Surrogate-model predictions

| Formula | Symmetry | Case | Method | Remark | Result |
|---|---|---|---|---|---|
| ZrHfO4 | No. 7 | S–Ga complex (S_O–Ga_Zr), an ordered alloy | ML-estimated HSE06 hybrid DFT | shallow levels aren't counted | transition level (−/3−) above Ev 5.43 eV |
| β-Ga2O3 | No. 12 | W–C complex (W_Ga–C_O) | ML-estimated HSE06 hybrid DFT | shallow levels aren't counted | transition level (5+/3+) above Ev 1.47 eV |
| h-BN | P63/mmc | Ag on B's site next to a vacancy of N | ML-estimated HSE06 hybrid DFT | shallow levels aren't counted | donor level (+/0) above Ev 0.8 eV |
| wurtzite GaN | No. 186 | La–Fe complex (La_Ga–Fe_Ga) | ML-predicted HSE06 hybrid DFT | shallow levels aren't counted | acceptor ionization energy (0/−) 2.7 eV |
| zincblende boron arsenide | - | complex of Al on the B site and Zn on the B site | ML-estimated HSE06 hybrid DFT | shallow levels aren't counted | transition level (+/−) above Ev 0.18 eV |
| diamond cubic Si | No. 227 | Sn–F complex (Sn_Si–F_Si) | ML-predicted HSE06 hybrid DFT | shallow levels aren't counted | double donor level (2+/+) above Ev 0.26 eV |
| 4H-SiC | - | Li–Ge complex (Li_i–Ge_Si) | estimated HSE06 hybrid DFT | shallow levels aren't counted | transition level (+/−) above Ev 3.13 eV |
| C | No. 227 | Sn–Si complex (Sn_C–Si_C) | surrogate HSE06 hybrid DFT | shallow levels aren't counted | double donor level (2+/+) above Ev 0.2 eV |
| zincblende ZnS | No. 216 | Y–Cd complex (Y_Zn–Cd_Zn) | estimated HSE06 hybrid DFT | shallow levels aren't counted | transition level (+/−) above Ev 3.22 eV |
| zincblende GaAs | No. 216 | vacancy–Sb complex (v_As–Sb_Ga) | ML-estimated HSE06 hybrid DFT | shallow levels aren't counted | transition level (3+/+) above Ev 0.23 eV |
| rhombohedral LaAlO3 | R-3c | Ta on La's site next to interstitial C | ML-predicted HSE06 hybrid DFT | shallow levels aren't counted | transition level (6+/4+) above Ev 1.95 eV |
| β-Si3N4 | P63/m | Ag on Si's site next to As on N's site | ML-estimated HSE06 hybrid DFT | shallow levels aren't counted | triple acceptor level (2−/3−) above Ev 3.89 eV |
| anatase (TiO2) | - | N–Ag complex (N_O–Ag_Ti) | ML-estimated HSE06 hybrid DFT | shallow levels aren't counted | transition level (5+/4+) above Ev 0.68 eV |
| α-Al2O3 | R-3c | Fe on Al's site next to N on O's site | ML-HSE06 hybrid DFT | shallow levels aren't counted | double acceptor level (−/2−) above Ev 5.24 eV |
| ZnGaInO4 | No. 10 | F–Nb complex (F_i–Nb_In), an ordered alloy | ML-estimated HSE06 hybrid DFT | shallow levels aren't counted | double donor level (2+/+) above Ev 0.28 eV |
| low quartz (SiO2) | - | O–Li complex (O_i–Li_i) | surrogate HSE06 hybrid DFT | shallow levels aren't counted | donor level (+/0) above Ev 2.7 eV |
| monoclinic HfO2 | - | H–Zr complex (H_i–Zr_Hf) | ML-estimated HSE06 hybrid DFT | shallow levels aren't counted | transition level (+/−) above Ev 4 eV |
| cubic In2O3 | - | S–Ge complex (S_O–Ge_In) | surrogate HSE06 hybrid DFT | shallow levels aren't counted | transition level (7+/5+) above Ev 0.41 eV |
| monoclinic ZrO2 | - | Ni–vacancy complex (Ni_i–v_Zr) | ML-predicted HSE06 hybrid DFT | shallow levels aren't counted | acceptor ionization energy (0/−) 1.72 eV |
| alpha-quartz GeO2 | - | Co–F complex (Co_i–F_O) | surrogate HSE06 hybrid DFT | shallow levels aren't counted | triple donor level (3+/2+) above Ev 1.54 eV |
| zincblende CdTe | No. 216 | Fe–Ga complex (Fe_i–Ga_Te) | ML-predicted HSE06 hybrid DFT | shallow levels aren't counted | donor level (+/0) above Ev 0.75 eV |
| 2H-MoS2 | - | Si–N complex (Si_Mo–N_S) | ML-predicted HSE06 hybrid DFT | shallow levels aren't counted | acceptor ionization energy (0/−) 0.21 eV |
| zircon-type ZrSiO4 | - | Y–Lu complex (Y_Si–Lu_Zr) | surrogate HSE06 hybrid DFT | shallow levels aren't counted | double acceptor level (−/2−) above Ev 1.44 eV |
| zinc-blende AlAs | F-43m | In on Al's site next to Li on Al's site | surrogate HSE06 hybrid DFT | shallow levels aren't counted | double acceptor level (−/2−) above Ev 0.76 eV |